Sr₆Y₄AlIn₁₂ in C2/m by ML-PBEsol+SOC => resistivity at 300 K 60 μΩ cm
Mg₃Pt₂O₇ in Cmc2₁ by ML-GW (G0W0 from r2SCAN) => predicted band gap 2.84 eV
K₃Al₂As₃ in P2₁/m, V_Al center, at the chemical potential limit most favorable to the defect by ML-r2SCAN+rVV10 with HSE06 band edges (remark: further charges may be stable) => formation energy with Fermi level in mid gap 1.36 eV
Ho₃S₄ in Cmmm by ML-r²SCAN => shear modulus 47.4 GPa
Ca₃ZnAl₄O₁₀ in P2₁ by ML-r2SCAN+U => mean linear thermal expansion at 300 K 7.5 ppm/K
Sr2CoGaN in P4/mmm, (113) surface by ML-r²SCAN => work function 2.71 eV
antimony trisulfide in C2/m, Ga_Sb center, at the chemical potential limit most favorable to the defect by ML-r2SCAN+rVV10 with HSE06 band edges (remark: further charges may be stable) => formation energy with Fermi level in mid gap 0.78 eV
ZrNbSn (101) in I4/mmm by ML-r²SCAN => surface energy 1.98 J/m2
Nb₂MnNi₃ in P6₃/mmc by ML-r²SCAN => shear modulus 99 GPa
Zr₃SnB in Pm-3m by ML-r²SCAN => mean linear thermal expansion at 300 K 7.0 ppm/K
P63/mmc Lu(10-10) on P6222 CrSi2(10-10) by ML-r2SCAN+rVV10 with HSE06 band edges (remark: this method failed a lab check) => electron barrier 1.08 eV
Cu₂Al₂SSe₃ in F222, V_Se center by ML-HSE (remark: further charges may be stable) => transition level above valence band (0/-1) 1.61 eV